Machine-learning estimates, not calculations

{"formula": "Fm-3m HoTe(100) on F-43m ZnS(100)", "xc": "surrogate r²SCAN+rVV10", "remark": "this method failed a lab check: work of separation", "work of separation [J/m²]": 0.93}